Machine-learning estimates for known or invented materials (not calculations).

When Pb2MgO2BrF (space group Cm) is calculated with ML-r2SCAN shifted to the HSE06 gap+SOC, the direct-transition absorption coefficient α(589 nm) is 0.0 per μm. We ran ML-r2SCAN shifted to the HSE06 gap on actinium rhodium oxide (AcRhO$_3$) (space group R3c, rhombohedral) and found that its direct-transition absorption coefficient α(589 nm) is 0.0 per μm. We ran ML-r2SCAN+rVV10 shifted to the HSE06 gap on CuC$_3$N$_3$H$_4$Cl (space group P-1, triclinic) and found that its direct-transition absorption coefficient α(589 nm) is 0.0 per μm. When F6 K1 Na1 Te1 (space group P312, trigonal) is calculated with ML-r2SCAN shifted to the HSE06 gap, the direct-transition absorption coefficient α(589 nm) is 0.0 per μm. When YbH18PdC13O11 (space group C2/c) is calculated with ML-r2SCAN+rVV10 shifted to the HSE06 gap, the direct-transition absorption coefficient α(589 nm) is 0.0 per μm. When F1 H1 K1 O2 (space group C2/c, monoclinic) is calculated with ML-r2SCAN shifted to the HSE06 gap, the direct-transition absorption coefficient α(589 nm) is 0.0 per μm. When Ce7 Cl14 Gd7 O16 Se1 (space group P1, triclinic) is calculated with ML-r2SCAN+rVV10 shifted to the HSE06 gap, the direct-transition absorption coefficient α(589 nm) is 0.4 per μm. When Rb2ZnMnF6 (space group Fm-3m) is calculated with ML-r2SCAN+U shifted to the HSE06 gap, the direct-transition absorption coefficient α(589 nm) is 0.0 per μm. We ran ML-r2SCAN shifted to the HSE06 gap on Bi2 F7 O2 Sc1 Tl2 (space group P1, triclinic) and found that its direct-transition absorption coefficient α(589 nm) is 0.0 per μm. We ran ML-r2SCAN shifted to the HSE06 gap on F2 Na1 O2 V1 (space group P2$_1$/c, monoclinic) and found that its direct-transition absorption coefficient α(589 nm) is 0.0 per μm. When Cl6 Co1 Cs1 Ge1 (space group C2, monoclinic) is calculated with ML-r2SCAN+U+rVV10 shifted to the HSE06 gap, the direct-transition absorption coefficient α(589 nm) is 0.0 per μm. When Ti2H14WC22N14 (space group P4/nmm) is calculated with ML-r2SCAN+rVV10 shifted to the HSE06 gap, the direct-transition absorption coefficient α(589 nm) is 0.9 per μm. When NaMnBiBr4 (space group P21/m) is calculated with ML-r2SCAN+U+rVV10 shifted to the HSE06 gap, the direct-transition absorption coefficient α(589 nm) is 0.0 per μm. We ran ML-r2SCAN shifted to the HSE06 gap on Ag1 La3 Se7 Si1 (space group P6$_3$, hexagonal) and found that its direct-transition absorption coefficient α(589 nm) is 0.0 per μm. When BeZnTeSe (space group P-1) is calculated with ML-r2SCAN shifted to the HSE06 gap, the direct-transition absorption coefficient α(589 nm) is 0.0 per μm. We ran ML-r2SCAN shifted to the HSE06 gap on terbium indate (space group Pna2$_1$, orthorhombic) and found that its direct-transition absorption coefficient α(589 nm) is 0.0 per μm. When cadmium gallium hydride (CdGaH$_5$) (space group C222$_1$, orthorhombic) is calculated with ML-r2SCAN shifted to the HSE06 gap, the direct-transition absorption coefficient α(589 nm) is 0.0 per μm. We ran ML-r2SCAN shifted to the HSE06 gap on AlTiSbO6 (space group P-31c) and found that its direct-transition absorption coefficient α(589 nm) is 0.0 per μm. When potassium vanadium sulfide (KVS$_3$) (space group R3c, rhombohedral) is calculated with ML-r2SCAN shifted to the HSE06 gap, the direct-transition absorption coefficient α(589 nm) is 29.1 per μm. We ran ML-r2SCAN+rVV10 shifted to the HSE06 gap on C$_{12}$H$_{16}$N$_4$NiO$_4$S (space group C2/c, monoclinic) and found that its direct-transition absorption coefficient α(589 nm) is 0.0 per μm. We ran ML-r2SCAN shifted to the HSE06 gap on Ac1 As4 Li1 Si2 (space group Cmcm, orthorhombic) and found that its direct-transition absorption coefficient α(589 nm) is 9.0 per μm. We ran ML-r2SCAN shifted to the HSE06 gap on Na3 P3 S11 Th1 (space group P-1, triclinic) and found that its direct-transition absorption coefficient α(589 nm) is 0.0 per μm. We ran ML-r2SCAN shifted to the HSE06 gap on trigonal RaPbV2O8 (space group P-3, No. 147) and found that its direct-transition absorption coefficient α(589 nm) is 0.0 per μm. When CaMnSc2O6 (space group P42mc) is calculated with ML-r2SCAN+U shifted to the HSE06 gap, the direct-transition absorption coefficient α(589 nm) is 0.0 per μm. When rubidium technetium fluoride (RbTcF$_8$) (space group P4/nmm, tetragonal) is calculated with ML-r2SCAN shifted to the HSE06 gap, the direct-transition absorption coefficient α(589 nm) is 0.0 per μm. When K2PuBr4I2 (space group C2/m) is calculated with ML-r2SCAN+rVV10 shifted to the HSE06 gap, the direct-transition absorption coefficient α(589 nm) is 2.1 per μm. We ran ML-r2SCAN+U shifted to the HSE06 gap on zinc tungsten oxide (ZnWO$_3$) (space group C2/m, monoclinic) and found that its direct-transition absorption coefficient α(589 nm) is 5.9 per μm. We ran ML-r2SCAN+U shifted to the HSE06 gap on rubidium silver yttrium fluoride (Rb$_2$AgYF$_6$) (space group I4/m, tetragonal) and found that its direct-transition absorption coefficient α(589 nm) is 0.0 per μm. We ran ML-r2SCAN+rVV10 shifted to the HSE06 gap on As3 O1 Sr3 Ta1 (space group Pnma, orthorhombic) and found that its direct-transition absorption coefficient α(589 nm) is 3.1 per μm. When Br2 Cl1 H2 Tl1 (space group C2/m, monoclinic) is calculated with ML-r2SCAN+rVV10 shifted to the HSE06 gap, the direct-transition absorption coefficient α(589 nm) is 0.0 per μm. When Ca1 O7 P1 Pb1 Rh1 (space group P2$_1$3, cubic) is calculated with ML-r2SCAN shifted to the HSE06 gap, the direct-transition absorption coefficient α(589 nm) is 0.1 per μm. When francium potassium cerium fluoride (Fr$_2$KCeF$_6$) (space group Fm-3m, cubic) is calculated with ML-r2SCAN+U shifted to the HSE06 gap, the direct-transition absorption coefficient α(589 nm) is 0.0 per μm.